# Machine-learning estimates for materials that may not exist (not simulated directly)

Calculations on the (10-10) face of Sc2In3Sb3P (P63/mmc, #194) with ML-r2SCAN+rVV10 yield an E_vac − EF of 4.27 eV. With ML-r2SCAN+rVV10 with HSE06 band edges, we obtain for a Bi (01-12) contact to 1L phosphorene (remark: this method failed a lab check) a barrier height ΦBn of 0.48 eV. Calculations on amorphous silicon boron oxynitride (Si0.68B0.32O1.018N0.548) with ML-r2SCAN+rVV10 (remark: a learned potential made the glass) yield an elastic modulus (E) of 98 GPa. With ML-r2SCAN+rVV10 with HSE06 band edges, we obtain for a Ta (111) contact to 1L SnO (remark: this method failed a lab check) a barrier height ΦBn of 1.83 eV. With ML-r2SCAN+rVV10 with HSE06 band edges, we obtain for R-3m CdCl2(0001) on I4/mmm Sr4P2O(001) a valence band discontinuity ΔEv (positive if higher in CdCl2) of -4.33 eV. With ML-r²SCAN, we obtain for Y6TaSn2S7 (R-3m, #166) an elastic shear modulus of 38.5 GPa. With ML-r²SCAN, we obtain for KBaGdMoO6 (F-43m, #216) an effective mass (holes) of 2.29 mₑ. With ML-r2SCAN+rVV10 with HSE06 band edges, we obtain for the KI (100)/CuInO2 (01-12) heterojunction a valence band discontinuity ΔEv (positive if higher in KI) of -1.09 eV. Calculations on a-Se0.7As0.18Sn0.12 with ML-r2SCAN+rVV10 (remark: a learned potential made the glass) yield an elastic modulus (E) of 15.7 GPa. Calculations on the (100) face of Ba2In7Ge (P4mm, #99) with ML-r²SCAN yield an E_vac − EF of 3.60 eV. With ML-HSE06 + SOC, we obtain for the AlSb0.6875As0.3125/AlSb0.5625As0.4375 heterojunction, pseudomorphic on InSb(001) (remark: this method failed a lab check) a conduction band discontinuity ΔEc (positive if higher in AlAs0.4375Sb0.5625) of -0.07 eV. Calculations on the (0001) face of ordered YAl1.5Ga0.5 (R-3m, #166) with ML-r²SCAN yield a r²SCAN adsorption energy of F of -2.40 eV. Calculations on the (100) face of ordered Si0.5Ge0.5Sb4N2 (P-4m2, #115) with ML-r²SCAN yield a surface energy per unit area of 0.32 J/m². Calculations on ordered Hf0.5Zr2.5Zn2 (P4mm, #99) with ML-r²SCAN yield a free-carrier plasma frequency of 2.67 eV. Calculations on HfSi (210) covered by K (110) with ML-r2SCAN+rVV10 (remark: this method failed a lab check) yield a work of separation (WoS) of 0.87 J/m². With an ML model of the study of a defect (r2SCAN, against HSE06's band edges), we obtain for H on S's site in ZnS (P63mc) (remark: further charges may be stable) a ΔHf of the defect at EF = E_VBM + Eg/2 in its most favorable growth limit of 1.83 eV.